Estimates, from a fitted model

For each compound: ML-estimated bandgap [electron volts]; ML-estimated enthalpy of formation [eV/atom]; ML-estimated maximum zone-centre phonon frequency [cm⁻¹]; ML-estimated Debye temperature [K]
I41/amd Nd0.9Lu0.1VO4 | 3.63 -3.17 880 396
AgAuBr4Cs2I2 | 1.38 -0.98 221 111
Ce5Te2S3Cl5 | 2.06 -2.42 290 241
CaIrO4 | 0.38 -1.62 709 373
CdSe0.02Te0.98 | 1.47 -0.51 153 160
P63mc MgBe3O4 | 9.42 -3.14 900 1073
C2/c LiSbSe1.94S0.06 | 0.77 -0.68 304 204
Pbca CoPS0.98Bi0.02 | 0.38 -0.59 477 607
GaSe0.27Te0.73 | 1.55 -0.61 291 191
Cd0.3Zn0.7Se | 2.29 -0.81 224 238
Y3Ti2Fe4Ag3O16 | 1.87 -2.39 725 438
Sr1.5Ba0.5YSbO6 | 4.28 -3.03 759 477
P-3m1 Mg3.49Y0.01Sb1.6O0.4 | 0.69 -0.76 342 277
Ca2LaTaO6 | 4.66 -3.47 759 436
Cs2Cu3DySe4 | 1.79 -1.12 221 196
Cu2Sn0.56Si0.44S3 | 1.44 -0.49 521 307
Ag2S5Si2 | 3.01 -0.63 609 218
In0.24Ga0.76N | 2.49 -0.55 705 548
CaMgSeF | 3.01 -2.56 346 362
B3O9Sr3Y | 6.29 -3.27 1332 446
KCu4As0.99Bi0.01S4 | 2.02 -0.44 375 248
Sc0.0015Lu0.9985AlO3 | 7.94 -3.72 739 580
RbAl6Bi5O17 | 3.28 -2.37 840 369
Mg0.05Mn0.95Cl2 | 5.31 -1.62 294 229
BiI0.1Br0.9 | 0.31 -0.48 148 108
Tm2ZnGeP4 | 1.22 -0.89 371 326
Te0.95Se0.05 | 0.36 -0.02 158 152
Nd0.7VLu0.3O4 | 3.54 -3.14 895 395
CuGa0.2Y0.8Se2 | 1.62 -1.22 245 240
Li4Cd0.3Hg0.7P2 | 1.48 -0.63 431 349
AgSbGeTe3 | 0.53 -0.13 202 168
Li0.4Na0.6AsSe2 | 1.63 -0.61 318 195